A fitted model's guesses for materials that may not exist (not first-principles results)

According to ML-DFT-r2SCAN, W3Zn on an amorphous Al2O3 substrate (remark: a learned potential made the glass; this method failed a lab check) has a metal gate effective work function of 4.0 eV.

According to ML-DFT-r2SCAN, BaPt3Si (P4mm) has a bulk modulus of 127 GPa.

According to ML-DFT-r2SCAN, zinc pyrovanadate (C2/c) has an electronic contribution to the dielectric constant from r2SCAN of 4.1.

At the ML-DFT-r2SCAN level, Ba4Sr(CN2)4F2 (P21/c) shows a static dielectric constant κ of 10.

According to ML-DFT-r2SCAN, Mn3Pt(3 1 -1) (Immm) has a work function of 4.4 eV.

According to ML-HSE06 + SOC, InGaAs (In content 31.25%)/In0.8125Ga0.1875As0.8125Sb0.1875, strained to Si0.03125Ge0.96875 (001) (remark: this method failed a lab check) has a hole barrier from In0.3125Ga0.6875As into In0.8125Ga0.1875As0.8125Sb0.1875 of -0.4 eV.

At the ML-DFT-HSE06 level, the (001) surface of Na6GaSb3 (P21/m) (from the bulk band edges) shows a valence band maximum below the vacuum level of 3.0 eV.

According to ML-DFT-r2SCAN, ZrCuZn2 (F-43m) has an E_f of -0.2 eV/atom.

At the ML-r2SCAN+rVV10 level, Mo4Te3(1 1 1) (Pmm2) shows a work function of 4.4 eV.

According to ML-r2SCAN with HSE06 band edges, Va_Ag in Na2AgSb (Cmcm) (remark: further charges may be stable) has a (0/-) CTL above the VBM of 0.3 eV.

At the ML-r2SCAN+rVV10 with HSE06 band edges level, Sb(0001) on Y2SiO5(−111) (X2 oxyorthosilicate structure) shows an n-type barrier height of 3.5 eV.

At the ML-DFT-r2SCAN level, the interface between Sc2Pt and InP(100) shows an interfacial energy γ of -0.7 J/m².

According to ML-DFT-r2SCAN, LaW2Au2 (I4/mmm) has an E_f of -0.2 eV/atom.

According to ML-DFT-r2SCAN, CaPr2SrO5 (Pnma) has an E_f of -3.3 eV/atom.

According to ML-r2SCAN with HSE06 band edges, the interface between FeCo2Si and Si(111), with Li segregation (remark: this method failed a lab check) has an n-type barrier height of 0.4 eV.

According to ML-DFT-r2SCAN, Zr15Ni16Sn14Sb2(1 3 1) (Fmm2) has a work function of 4.1 eV.

According to ML-r2SCAN+rVV10, Er2YS(1 3 0) (Cmcm) has a surface energy per unit area of 1.2 J/m².

According to ML-DFT-r2SCAN, one manganese and one rhodium atom with their lattice sites swapped in Ca2MnRh2 (Immm) (charge: 0) has an energy required to interchange two atoms on nearby lattice sites of 0.7 eV.

According to ML-r2SCAN with HSE06 band edges, N_i in InTm3N4 (Pmn21) (in the growth that favours it most) (remark: further charges may be stable) has a ΔH_f (E_F = E_VBM + E_g/2) of 3.1 eV.

According to ML-HSE06 + SOC, InP/InAlAs (In content 25%), strained to GaSb (001) (remark: this method failed a lab check) has a hole barrier from InP into In0.25Al0.75As of -0.1 eV.

At the ML-HSE06 + SOC level, InGaAs (In content 81.25%)/AlAs, strained to GaSb (001) (remark: this method failed a lab check) shows an electron barrier from In0.8125Ga0.1875As into AlAs of 0.8 eV.

At the ML-DFT-r2SCAN level, YbCuBi3 (Pm-3m) shows a resistivity ρ at 300 K of 41 μΩ-cm.

At the ML-r2SCAN+U level, Va_Bi (q = 0) in VFe4Cu4Bi7O24 (Pc) (Bi-rich) shows an energy of formation of 4.7 eV.

According to ML-DFT-r2SCAN, Nd2Mo2O9 (P21/c) has a G of 39 GPa.

According to ML-DFT-r2SCAN, Ca3ZnO4(0001) (R-3c) (from the bulk band edges) has a valence band maximum below the vacuum level of 5.0 eV.

According to ML-HSE06 on a learned potential's paths, rhenium vacancy diffusion in mercury(I) perrhenate (P-1) (ion charge: 3, path: the easiest) has a migration barrier of 2.0 eV.

According to ML-r2SCAN+rVV10 with HSE06 band edges, Va_As in HgGdAsSe (R3m) (in the growth that favours it most) (remark: further charges may be stable) has a ΔH_f (E_F = E_VBM + E_g/2) of 1.6 eV.

At the ML-DFT-r2SCAN level, Ca2BiAlO6 (P21/c) shows a static dielectric constant κ of 18.

According to ML-r2SCAN+U, Ba2CoNbO6 (P1) has a static dielectric constant κ of 37.

According to ML-r2SCAN+rVV10, tetragonal ZrO2(001) covered by α-W(100) (remark: this method failed a lab check) has a work of separation per unit area of 2.8 J/m².

According to ML-DFT-r2SCAN, FePd7As2Te2 (I4/mmm) has an E_f of -0.3 eV/atom.

According to ML-r2SCAN+rVV10, glassy N25Ca38Cu37 (ρ = 2.098 g/cm³) (remark: a learned potential made the glass) has a formation energy relative to the pure elements of -0.4 eV/atom.